Mn(ClO3)2 (P21)
functional: ML-r2SCAN meta-GGA
shear modulus G: 9.6 GPa